Rough figures, taken from calculations and perturbed at random

Task: estimate the approximate DFT-HSE06 result for Pt migration by the interstitial mechanism in Al2O3 (space group R-3c) (corundum, charge +2, unpaired electrons: 2) (remark: If the spin changes on the way, to 0 unpaired electrons, the barrier in r2SCAN could be as low as 1.50 eV; If the spin changes on the way, to 0 unpaired electrons, the barrier in HSE06 could be as low as 1.47 eV).
Answer: migration barrier (in all three dimensions) 3.02 eV

Task: estimate the approximate DFT-HSE06 result for Cl on C's site next to Mg on Si's site in 4H-SiC (space group P63mc).
Answer: binding energy (positive if they attract) (Cl_C(+3) + Mg_Si(-2) → Cl_C–Mg_Si(+1)) 4.08 eV